Rough figures, taken from calculations and perturbed at random

formula & space group & case & method & remark & result \\
\hline
zinc-blende InP & - & Cd_In-Sn_In complex & approximate HSE06 & - & binding energy with the Fermi level at the valence band's top 0.44 eV \\
beta-Ga2O3 & C2/m & substitutional Al on the Ga site immediately neighbouring a vacancy left by a missing Ga atom & approximate HSE06 & Al_Ga–v_Ga(+1) can rearrange into a lower defect; Al_Ga–v_Ga can rearrange into a lower defect; v_Ga(+2) can rearrange into a lower defect; the host may rearrange around v_Ga(+2); v_Ga can rearrange into a lower defect & binding energy evaluated at the host's own trapped hole's level -0.87 eV \\